Surrogate-model predictions

{"formula": "monoclinic HfO2", "case": "Si on the O site next to the O self-interstitial (Si(O)–O(i))", "xc": "ML-predicted DFT-HSE06", "remark": "shallow levels aren't counted", "(2+/4+) transition level above the valence band [eV]": 2.42}
{"formula": "O4SiZr", "sg": "I41/amd", "case": "Cu on the Si site next to La on the Zr site (CuSi–LaZr)", "xc": "surrogate DFT-HSE06", "remark": "shallow levels aren't counted", "(4-/3-) transition level above the valence band [eV]": 4.24}
{"formula": "monoclinic ZrO2", "sg": "P21/c", "case": "N on O's site next to interstitial Cr", "xc": "estimated DFT-HSE06", "Eb for N(O)⁵⁺ + Cr(i)³⁺ → (N(O)-Cr(i))⁸⁺ (positive means attraction) [eV]": -1.91}
{"formula": "In2O3", "sg": "Ia-3", "case": "Re migration by the interstitial mechanism, bixbyite, charge +2", "xc": "ML-estimated DFT-r2SCAN", "migration barrier [eV]": 1.91}
{"formula": "2H-MoS2", "sg": "P63/mmc", "case": "Sn on the Mo site next to interstitial K (Sn(Mo)–K(i))", "xc": "surrogate DFT-HSE06", "remark": "shallow levels aren't counted", "(-/0) acceptor level above the valence band [eV]": 0.24}
{"formula": "tungstenite (S2W)", "sg": "P63/mmc", "case": "Ba on the W site next to Ti on the W site (BaW–TiW)", "xc": "ML-DFT-HSE06", "Eb for Fermi level in the middle of the gap (positive means attraction) [eV]": 0.45}
{"formula": "zinc-blende CSi", "case": "Be on the Si site next to interstitial Li (Be(Si)–Li(i))", "xc": "estimated DFT-HSE06", "remark": "shallow levels aren't counted", "(-/0) acceptor level above the valence band [eV]": 0.56}
{"formula": "CdTe", "sg": "F-43m", "case": "Sb migration by the interstitial mechanism, zinc-blende, charge +3", "xc": "surrogate DFT-HSE06", "migration barrier [eV]": 1.02}
{"formula": "hexagonal La2O3", "case": "Zr on the La site next to interstitial Li (Zr(La)–Li(i))", "xc": "surrogate DFT-HSE06", "remark": "shallow levels aren't counted", "(0/2+) transition level above the valence band [eV]": 4.68}
{"formula": "zinc-blende GaAs", "sg": "F-43m", "case": "Nb on Ga's site next to O on As's site", "xc": "surrogate DFT-HSE06", "Eb for Nb(Ga)⁰ + O(As)⁺ → (Nb(Ga)-O(As))⁺ (positive means attraction) [eV]": 0.89}
{"formula": "ordered ferroelectric HfO4Zr", "case": "Cu hopping between interstitial positions, q = +1", "xc": "estimated DFT-r2SCAN", "migration barrier [eV]": 1.22}
{"formula": "alpha-quartz O2Si", "case": "C on the O site next to interstitial C (C(O)–C(i))", "xc": "ML-DFT-HSE06", "Eb for C(O)⁰ + C(i)⁺ → (C(O)-C(i))⁺ (positive means attraction) [eV]": 4.45}